Estimated by a model fitted to DFT

| compound | theory | remark | work of separation W_sep [J/m2] |
|---|---|---|---|
| film of orthorhombic Cu3Ge(001) on tetragonal Ta2Si(112) | estimated r2SCAN+rVV10 | - | 4 |
| film of cubic SrTl(110) on cubic HfN(100) | estimated r2SCAN+rVV10 | - | 1.3 |
| film of orthorhombic TiGe2(010) on cubic ScS(100) | estimated r2SCAN+rVV10 | - | 1.1 |
| Fm-3m Cu(111) on P63/mmc Sc2O2S(0001) | estimated r2SCAN+rVV10 | this method failed a lab check: work of separation | 0.9 |
| film of cubic GaN(110) on trigonal PtS2(0001) | estimated r2SCAN+rVV10 | - | 0.5 |
| P4/nmm InBi(102) on Fm-3m VH2(110) | estimated r2SCAN+rVV10 | - | 1.1 |
| Pm-3m MgPd(100) on P-3m1 PtTe2(0001) | estimated r2SCAN+rVV10 | - | 1.6 |
| Cmcm YSi(111) on R3m BaTiO3(11-20) | estimated r2SCAN+rVV10 | this method failed a lab check: work of separation | 1.4 |